Surrogate-model predictions for possibly hypothetical materials (not first-principles results)

With ML-r²SCAN+rVV10, we obtain for C$_{2}$H$_{2}$BF$_{3}$ClN (space group No. 14) a hole effective mass of 11 m_0.
Calculations on Mg4BiSbTe4 (space group Imm2) (carriers: holes) with ML-HSE06 with spin-orbit coupling where it matters, averaged at 300 K, over all directions yield an average hole effective mass (HSE06) of 0.4 m_0.
Calculations on RbAgInBr6 (space group C2) with ML-r²SCAN+rVV10 yield a hole effective mass of 9 m_0.
Calculations on H18C20Br9N9 (space group R-3m) with ML-r²SCAN+rVV10 yield a hole effective mass of 5 m_0.
With ML-r²SCAN+rVV10, we obtain for C$_{20}$H$_{12}$N$_{2}$O$_{8}$ (space group No. 2) a hole effective mass of 8 m_0.
With ML-r²SCAN+rVV10, we obtain for Cs$_{4}$B$_{9}$Se$_{9}$ (space group No. 2) a hole effective mass of 4 m_0.
Calculations on CsMgScTe3 (space group Cmcm) with ML-r²SCAN+rVV10 yield a hole effective mass of 0.5 m_0.
Calculations on RbNa$_{2}$AcBr$_{6}$ (space group No. 146) with ML-r²SCAN+rVV10 yield a hole effective mass of 9 m_0.
Calculations on Ca$_{8}$Lu$_{16}$CdCu$_{7}$O$_{40}$ (space group No. 62) with ML-r²SCAN yield a hole effective mass of 10 m_0.
With ML-r²SCAN, we obtain for PbZrGeO$_{5}$ (space group No. 15) a hole effective mass of 1.2 m_0.
With ML-r²SCAN+U+rVV10, we obtain for CuFeO(OH)$_{2}$F (space group No. 1) a hole effective mass of 5 m_0.
With ML-r²SCAN, we obtain for HfF4 (space group P-1) a hole effective mass of 6 m_0.
Calculations on Na$_{6}$In$_{4}$Ga$_{2}$Te$_{7}$S$_{4}$ (space group No. 5) with ML-r²SCAN+rVV10, without spin-orbit coupling, averaged at 300 K, over all directions yield an avg. m$_{h}$* of 1.3 m_0.
With ML-r²SCAN+rVV10, we obtain for Ca$_{2}$SCl$_{2}$ (space group No. 166) a hole effective mass of 1.8 m_0.
With ML-r²SCAN, we obtain for YTlHfS$_{4}$ (space group No. 81) a hole effective mass of 0.7 m_0.
Calculations on BaCu$_{3}$NbO$_{5}$ (space group No. 2) with ML-r²SCAN yield a hole effective mass of 4 m_0.
Calculations on BiLaTe3 (space group P2/m) with ML-r²SCAN+rVV10 yield a hole effective mass of 0.7 m_0.
With ML-HSE06 with spin-orbit coupling where it matters, averaged at 300 K, over all directions, we obtain for Ni$_{3}$V$_{2}$O$_{6}$ (space group No. 12) (carriers: holes) an average hole effective mass (HSE06) of 4 m_0.
Calculations on LiBr (lithium bromide) (space group No. 164) with ML-r²SCAN+rVV10 yield a hole effective mass of 1.7 m_0.
With ML-r²SCAN+rVV10, we obtain for K6Sr3CdI14 (space group P32) a hole effective mass of 7 m_0.
With ML-r²SCAN, we obtain for TlSr$_{2}$RuO$_{6}$ (space group No. 12) a hole effective mass of 2.2 m_0.
Calculations on LuScO$_{3}$ (lutetium scandium oxide) (space group No. 148) with ML-r²SCAN yield a hole effective mass of 2.8 m_0.
Calculations on Hg$_{6}$SiSe$_{8}$ (space group No. 111) with ML-r²SCAN+rVV10 yield a hole effective mass of 0.8 m_0.
With ML-r²SCAN+rVV10, we obtain for Sr$_{6}$As$_{2}$PI$_{3}$ (space group No. 12) a hole effective mass of 3 m_0.
With ML-r²SCAN+rVV10, we obtain for K$_{24}$IBr$_{4}$Cl$_{3}$O$_{8}$ (space group No. 65) a hole effective mass of 5 m_0.
Calculations on Ba$_{2}$Sr$_{3}$WO$_{9}$ (space group No. 12) with ML-r²SCAN yield a hole effective mass of 4 m_0.
With ML-r²SCAN, we obtain for Ge$_{6}$NbOF$_{15}$ (space group No. 9) a hole effective mass of 8 m_0.
Calculations on Fr3RbHf2Te6 (space group C2/m) with ML-r²SCAN yield a hole effective mass of 0.6 m_0.
Calculations on Rb$_{2}$PaYSe$_{6}$ (space group No. 225) with ML-r²SCAN+rVV10 yield a hole effective mass of 0.6 m_0.
Calculations on LiZrIrSn (space group No. 216) with ML-r²SCAN yield a hole effective mass of 0.8 m_0.
Calculations on Cu$_{3}$GeO$_{2}$(GdO$_{3}$)$_{2}$ (space group No. 90) with ML-r²SCAN+U yield a hole effective mass of 8 m_0.
Calculations on Ca3AgHClF3 (space group Imm2, No. 44) with ML-r²SCAN yield a hole effective mass of 0.8 m_0.